Estimated by a model fitted to DFT

Formula; Symmetry; System; Method; Remark; Result
monoclinic HfO2; -; complex formed by Ba on the Hf site and Sr on the Hf site (Ba_Hf–Sr_Hf); ML-estimated DFT-HSE06; -; binding energy (positive if they attract) (Fermi level at the conduction band's bottom) -0.38 eV
ordered Hf0.5Zr0.5O2; Pc; complex formed by Li on the Zr site and Zn on the Hf site (Li_Zr–Zn_Hf), alloy in an ordered configuration; surrogate DFT-HSE06; -; binding energy (positive if they attract) (Fermi level at the conduction band's bottom) -0.79 eV
GaSb; F-43m; Sn migration by the vacancy mechanism, zinc-blende, on Ga's site, paired with a vacancy of Ga, charge -1; ML-estimated DFT-HSE06; -; migration barrier 1.79 eV
SiC; P63mc; v_Si-mediated Hf_Si diffusion, 4H, charge state -1; ML-predicted DFT-HSE06; -; migration barrier 4.13 eV
cubic Y2O3; -; complex formed by Si on the Y site and a Be interstitial (Si_Y–Be_i); surrogate DFT-HSE06; -; binding energy (positive if they attract) (Si_Y(-2) + Be_i(0) → Si_Y–Be_i(-2)) 1.77 eV
monoclinic ZrO2; -; complex formed by Nb on the Zr site and a vanadium interstitial; ML-estimated DFT-HSE06; -; binding energy (positive if they attract) (Nb_Zr(+1) + vanadium_i(+1) → Nb_Zr–vanadium_i(+2)) 0.08 eV
wurtzite GaN; P63mc; Si on Ga's site next to interstitial Li; ML-predicted DFT-HSE06; -; binding energy (positive if they attract) (Fermi level at mid-gap) -0.5 eV
diamond cubic Si; Fd-3m; interstitial Cr next to interstitial Ni; ML-predicted DFT-HSE06; shallow levels aren't counted; transition level above valence band (+1/0) 1.06 eV